Estimates, from a fitted model

# ML-estimated lattice constant a [Å]; ML-estimated highest Γ-point phonon frequency [meV]
tetragonal Ho₂TeO₅ (#85) is 7.87 92.1
cubic In₄Mo (#229) is 6.88 29.1
tetragonal SmGa₄Cd₂ (#139) is 7.76 27.8
Eu4Cl6Se (P63mc) is 8.35 28.1
tetragonal Sr₂MnO₂Cu₁.₄₈₅Zn₀.₀₁₅S₂ (#139) is 3.979 66.6
cubic Eu₀.₈₈Sr₀.₁₂O (#225) is 6.255 36.7
hexagonal Bi₉Sb₁₆Br₃ (#176) is 6.88 19.1
hexagonal Ga₀.₇Ti₂Al₀.₃C₀.₄₄N₀.₄₄ (#194) is 3.137 83.5
Ca2Mg(BO2)6 (R-3) is 8.21 187
La0.1Gd1.9Zr2O7 (Fd-3m) is 10.51 95.6
cubic Mn₀.₇₉Cu₀.₂₁Pt₃ (#221) is 4.243 26.5
rhombohedral ordered Na₀.₂₅Cs₀.₇₅FeO₂ (#148) is 5.820 92.3
tetragonal CaMg₄Si₃ (#123) is 5.397 40.0
tetragonal Tm₀.₅₂Sm₀.₄₈Mn₂Ge₂ (#139) is 4.214 35.9
tetragonal GdLu₂BrO₄ (#123) is 4.251 77.8
hexagonal Y₂As₇N₁₂ (#174) is 8.46 119